Surrogate-model predictions for real and hypothetical materials (not first-principles results)

| compound | symmetry | theory | electron effective mass [electron masses] |
|---|---|---|---|
| triclinic ordered Ba0.5Ca0.5AlF5 | P-1, triclinic | ML-r2SCAN | 0.5 |
| monoclinic Bi2(SeO4)(RuO3)2 | C2/c, monoclinic | ML-r2SCAN | 2.2 |
| orthorhombic ordered K0.5Na1.5BaNb2O7 | Imm2, orthorhombic | ML-r2SCAN | 0.6 |
| monoclinic C16H14Cl2N2 | P21/c, monoclinic | ML-r2SCAN+rVV10 | 5 |
| orthorhombic ordered Mg0.5Zn0.5Se | Pna21, orthorhombic | ML-r2SCAN | 0.18 |
| triclinic Te14H20O4 | P-1, triclinic | ML-r2SCAN+rVV10 | 0.5 |
| monoclinic AlZnInSnO5 | Cm, monoclinic | ML-r2SCAN+rVV10 | 0.6 |
| monoclinic K3AgClF12 | Cm, monoclinic | ML-r2SCAN | 10 |
| cubic bismuth(III) fluoride | Fd-3m, cubic | ML-r2SCAN | 1.6 |
| triclinic Nd2PuTl3Ag5S9 | P-1, triclinic | ML-r2SCAN | 13 |
| monoclinic CdSnRuO5 | C2/c, monoclinic | ML-r2SCAN | 1.6 |
| BiGe2S6 | P42/m | ML-r2SCAN+rVV10 | 1.3 |
| Hg3CdF8 | Pm-3m | ML-r2SCAN | 0.3 |
| monoclinic Cs4Ba3Ta2P4O20 | P2, monoclinic | ML-r2SCAN | 3 |
| GdZn3As3 | P63/mmc | ML-r2SCAN | 0.5 |
| monoclinic ordered Cs0.75Rb0.25F5 | P21, monoclinic | ML-r2SCAN | 18 |
| monoclinic CdZn2AsH3 | Pm, monoclinic | ML-r2SCAN+rVV10 | 0.20 |
| monoclinic Cs3Hf6TlV2O19 | C2, monoclinic | ML-r2SCAN | 14 |
| trigonal K2SrO2 | P-3m1, trigonal | ML-r2SCAN+rVV10 | 0.4 |
| monoclinic Ag2HfGeO5 | P21/c, monoclinic | ML-r2SCAN | 0.4 |
| tetragonal Ba2SrBi3As3O15 | I-4, tetragonal | ML-r2SCAN+U | 1.0 |
| C26H46Si2 | P-1 | ML-r2SCAN+rVV10 | 5 |
| trigonal CsGa(SO4)2 | P-3, trigonal | ML-r2SCAN+rVV10 | 0.6 |
| tetragonal GeSi4O2S4 | I-4m2, tetragonal | ML-r2SCAN | 0.7 |
| monoclinic CaSn3S4 | Pm, monoclinic | ML-r2SCAN+rVV10 | 0.26 |
| monoclinic calcium heptafluorotantalate | P21/m, monoclinic | ML-r2SCAN | 14 |
| cubic Ca3S2F2 | I213, cubic | ML-r2SCAN | 1.1 |
| monoclinic K2NaInCl6 | P21/c, monoclinic | ML-r2SCAN+rVV10 | 0.8 |
| orthorhombic Si12H8Cl2O4Zn | Fdd2, orthorhombic | ML-r2SCAN+rVV10 | 1.4 |
| triclinic C8H7BaNS5 | P-1, triclinic | ML-r2SCAN+rVV10 | 3 |
| monoclinic ordered Hf0.5Zr0.5Mg3BeN4 | P2/m, monoclinic | ML-r2SCAN | 0.5 |
| triclinic BaLaAlTiO6 | P-1, triclinic | ML-r2SCAN | 2.2 |